Neural-network predictions for known or invented materials (not calculations).

With ML-r2SCAN+rVV10, we obtain for orthorhombic Ag2HgSiTe2Se2 (space group Fmm2) a mean electron effective mass of 0.104 m_e.